None of the values below was calculated or measured; each is a machine-learned estimate of what the named method would yield. Some random noise has been added.

Next is the chlorine-chlorine pair (Cl_O–Cl_i) in rutile O2Ti (P42/mnm, no. 136), where ML-estimated HSE06 puts the pair binding energy for neutral defects (positive if bound) at 2.04 eV.
The ML-estimated HSE06 value of the association energy (neutral pair from neutral constituents, > 0 is attractive) for the Zr-C pair (Zrᵢ–C_O) in monoclinic gallium(III) oxide is about 3.7 eV.
The binding energy (cost of moving the two defects far apart, all species neutral) obtained with ML-estimated HSE06 for the nearest-neighbour pair of one aluminum atom adsorbed on the sheet and a single sodium atom replacing W in single-layer WS2 is 2.49 eV.
Going by ML-estimated r2SCAN, the interfacial work of separation (both surfaces relaxed, impurity retained by the one that binds it more strongly) for the interface between In(101) and MoN(0001) containing sulfur at 13.2 atoms per nm² (remark: not checked against measurements) should be 1.46 J/m2.
ML-estimated r2SCAN puts the minimum segregation energy (interface minus semiconductor interior, at the most favourable site) for interstitial zinc where LaSe meets Si(111) (remark: an idealized interface) at -2.37 eV.
At the ML-estimated HSE06 level, the binding energy (positive if they attract) (between neutral defects) for C on Si's site next to Se on O's site in Si2N2O (Cmc21) is about 2.1 eV.
The binding energy (positive if they attract) (between neutral defects) for an Ag–Ta defect pair (AgGe–TaGe) in diamond-cubic Ge (Fd-3m, No. 227), according to ML-estimated HSE06, is about 1.11 eV.
